Estimates, from a fitted model

Columns: ML-estimated incompressibility [GPa]; ML-estimated mean atomic volume [Å³ per atom]; ML-estimated Vickers hardness [HV]; ML-estimated formation enthalpy [eV/atom]; ML-estimated heat conductivity [W/(m K)]
SrAg2S2 | 57 22.1 110 -1.05 1.08
Cs2PMg | 13.8 40.7 110 -0.43 0.95
CoClF | 40.9 16.34 220 -1.68 3.44
La5CuBi2O5 | 77 21.7 420 -2.79 1.92
Na2GdCoF7 | 61 13.12 280 -3.29 1.51
TaPFe2O8 | 126 12.28 789 -2.35 4.32
Li6Co2CuO6 | 87 9.50 519 -1.75 3.84
cesium hexabromoselenate (Cs2SeBr6) | 14.1 34.1 78 -1.08 0.498
Pt3C | 238 13.25 440 0.12 15.3
TiGeTe3 | 34.1 27.2 170 -0.51 1.26
TeBCo | 99 14.80 800 -0.16 19.1
DyNb3Te4 | 75 24.0 270 -0.76 3.74
EuCoP2O7 | 72 12.24 675 -2.68 2.33
LaAl5Os (P4/mmm) | 97 18.87 642 -0.49 13.2
MgBrF | 39.6 18.67 170 -2.82 3.77
LaO0.03N0.97 | 124 18.11 900 -1.65 4.67
V3Se | 179 13.61 800 -0.47 10.7
Sm1.82Bi0.18Ru2O7 | 186 12.32 1300 -2.36 2.87
Sr2CuTe0.81W0.19O6 | 130 12.47 768 -2.23 2.51
Mn4Si2O7(OH)2 | 99 10.99 531 -2.32 2.93
HRh | 224 8.08 440 0.03 43.2
BaZr2Al2Co4Si6 | 122 15.70 1000 -0.63 14.6
Co23B50 | 254 7.50 1600 -0.19 35.9
Cd3Cr2(SiO4)3 | 173 10.82 1100 -2.46 3.18